SSe<sub>3</sub>Si<sub>2</sub>Ta<sub>12</sub> (P-6) by ML-r²SCAN -> solar absorptivity of the opaque material 43.4 %
AgPtSn<sub>2</sub> (P2<sub>1</sub>/m) by ML-r²SCAN -> solar absorptivity of the opaque material 29.9 %
Al<sub>6</sub>Pd<sub>5</sub>Rh (Cmmm) by ML-r²SCAN -> solar absorptivity of the opaque material 28.1 %
BaBiPd<sub>2</sub>Sb (P2<sub>1</sub>/m) by ML-r2SCAN+rVV10 -> solar absorptivity of the opaque material 42.6 %
AlP<sub>4</sub>Sr<sub>2</sub>Zn<sub>3</sub> (R-3m) by ML-r²SCAN -> solar absorptivity of the opaque material 66.8 %
Ca2Zn4In3Ga (P-4m2) by ML-r²SCAN -> solar absorptivity of the opaque material 35.2 %
Al<sub>8</sub>Ni<sub>4</sub>Ti (I4/mmm) by ML-r²SCAN -> solar absorptivity of the opaque material 41.4 %
Ta21VFe9GeC24 (Amm2) by ML-r²SCAN -> solar absorptivity of the opaque material 45.2 %